Compound  Space group  Functional  Optical reflectivity R at 550 nm [%]
hexagonal V3Bi2O6  P63/mcm  ML-DFT (r2SCAN)  44.0
tetragonal Ir2ScGeAs  P4/nmm  ML-DFT (r2SCAN)  46.8
trigonal GaNbGe  P3212  ML-DFT (r2SCAN)  51.6
tetragonal TiPt3Ca  I4mm  ML-DFT (r2SCAN)  52.7